Predictions of a model fitted to DFT (not calculations)

Calculations on Nd3YO6 [R-3] with ML-r²SCAN yield a shear modulus μ of 53 GPa.
Calculations on Tl$_4$GeS$_4$ [Cc] with ML-HSE yield a predicted E$_g$ of 2.4 eV.
With ML-r²SCAN+U and HSE06, we obtain for Ca$_2$VMnO$_6$ [P312] a static k value of 40.
With ML-r²SCAN, we obtain for the largely disordered Zr$_3$Ni/HfO$_2$ interface (remark: a learned potential made the glass) a rigid work of separation of 3.9 J/m².
Calculations on Th6NiC4 [Cmcm] with ML-r²SCAN, quasi-harmonic to first order yield a r2SCAN-calculated average linear thermal expansivity at T = 300 K of 8 ppm/°C.
With ML-r²SCAN+rVV10, we obtain for KNaHfS$_3$ [P2$_1$/m] a hole eff. mass of 1.3 m_0.
Calculations on amorphous Ta53Mo36P11 oxide with ML-r²SCAN with HSE06's shift (remark: a learned potential made the glass; this method failed a lab check) yield a predicted Tauc gap energy E$_T$ of 4.1 eV.
Calculations on C$_{17}$H$_{14}$OsOP [P$\bar{1}$] with ML-r²SCAN+rVV10 yield a hole eff. mass of 16 m_0.
With ML-r²SCAN+rVV10, we obtain for lead tellurite [P2$_1$/m] an E$_f$ of -1.2 eV atom⁻¹.
Calculations on the GaAs/Si$_{0.25}$Ge$_{0.6875}$Sn$_{0.0625}$ heterojunction, (001) orientation, at the in-plane lattice constant of GaAs with ML-HSE06+SOC (remark: this method failed a lab check) yield a valence band offset ΔE$_v$ (positive if lower in Si$_{0.25}$Ge$_{0.6875}$Sn$_{0.0625}$) of -0.5 eV.
Calculations on thulium sesquisulfide [C2/m] with ML-GGA-PBEsol yield a shear modulus μ of 35 GPa.
Calculations on the β-Ga$_2$O$_3$/β-Al$_{0.25}$Ga$_{1.75}$O$_3$ heterojunction, ($\bar{2}$01) orientation, at the in-plane lattice constant of β-AlIn$_{0.25}$Ga$_{0.75}$O$_3$ with an ML model of a dielectric-dependent hybrid+SOC (remark: this method failed a lab check) yield a valence band offset ΔE$_v$ (positive if lower in β-Al$_{0.25}$Ga$_{1.75}$O$_3$) of 0.0 eV.
Calculations on (Be,Yb)O$_x$-inserted amorphous SiO$_2$/HfO$_2$ at a cation dose of 10.9×10¹⁴ cm⁻² (50% Be, 50% Yb) with ML-r²SCAN (remark: a learned potential made the glass; this method failed a lab check; the HfO2 is largely crystalline) yield a V$_t$ shift of -0.14 V.
With ML-r²SCAN, we obtain for NiB$_3$ [P$\bar{1}$] a predicted E$_g$ of 0.0 eV.
With ML-r²SCAN, we obtain for the (110) surface of Ir7Mg [Fm-3m] a work function Φ of 4.7 eV.
Calculations on Lu4Ge5O16 [P41212] (at 300 K) with ML-r²SCAN+U yield an isotopically pure lattice thermal conductivity of 3 W/m-K.
Calculations on the a-SiO$_2$/a-HfO$_2$ interface with CsO_x interlayer (Cs dose 3.6×10¹⁴ cm⁻²) with ML-r²SCAN (remark: a learned potential made the glass; this method failed a lab check; the HfO2 is largely crystalline) yield a V$_t$ shift of -2.19 V.
With ML-r²SCAN+U, we obtain for Sr2YCrO5 [P4/nmm] a hole eff. mass of 6 m_0.
With ML-r²SCAN, we obtain for the NTc/Al$_2$O$_3$ interface (remark: a learned potential made the glass; this method failed a lab check) an effective work function (EWF) of 4.2 eV.
Calculations on amorphous aluminum silicon titanium oxide (Al$_{0.5}$Si$_{0.47}$Ti$_{0.03}$O$_{1.75}$) with ML-r²SCAN (remark: a learned potential made the glass) yield a predicted energy gap including band tails of 3.5 eV.
Calculations on CaB$_2$Hf$_{10}$C$_8$Se$_8$ [R$\bar{3}$m] with ML-r²SCAN yield an E$_f$ of -1.2 eV atom⁻¹.
With ML-r²SCAN+rVV10, we obtain for Cu2MgSnTe4 [I-42m] (at 300 K) an isotopically pure lattice thermal conductivity of 6 W/m-K.
With ML-r²SCAN, we obtain for the (100) surface of AlC [Fm-3m] a r²SCAN adsorption energy of Cl of -1.3 eV.
With ML-HSE06+SOC, we obtain for the Cd$_{0.5}$Zn$_{0.5}$Se/Ge heterojunction, (001) orientation, at the in-plane lattice constant of Ge (remark: this method failed a lab check) a conduction band offset ΔE$_c$ (positive if lower in Cd$_{0.5}$Zn$_{0.5}$Se) of 0.3 eV.